According to ML-DFT (r2SCAN), Ga10Al4Li5Ge6 in P3m1 has a bulk elastic modulus of 60 GPa.

According to ML-DFT (r2SCAN), amorphous hafnium oxide covered by MgPt (remark: a learned potential made the glass; this method failed a lab check) has a Φm,eff of 3.78 eV.

At the ML-DFT (r2SCAN) level, the H-terminated diamond(110)–TiPt8 interface shows an areal energy density of the interface of 0.79 J/m^2.

At the ML-r2SCAN with HSE06 band edges level, interstitial Sn in Sn3Zr3Lu6Te17 in Pbam (remark: further charges may be stable) shows a transition level ε(+1/0) measured from the VBM of 0.62 eV.

At the ML-DFT (r2SCAN) level, Sr and Y on each other's sites in SrYCu2O2Te2 in P4mm (charge: 0) shows a defect formation energy E_form of a closely spaced antisite pair of 0.70 eV.

According to ML-DFT (r2SCAN), Er6Zn23Ge in Pnma has a bulk elastic modulus of 89 GPa.

At the ML-r2SCAN with HSE06 band edges level, the indium arsenide (100)–HfNi2Si2 interface (remark: this method failed a lab check) shows a ΦBn of -0.33 eV.

According to ML-DFT (PBEsol), Ni3CdLa2Ge(0001) in P-3m1 has a work function Φ of 2.87 eV.